Surrogate-model predictions for materials that may not exist (not simulated directly).

Calculations on Mg3WN4 (Pmn21) with ML-hybrid DFT (HSE06) yield a predicted band gap of 4.9 eV.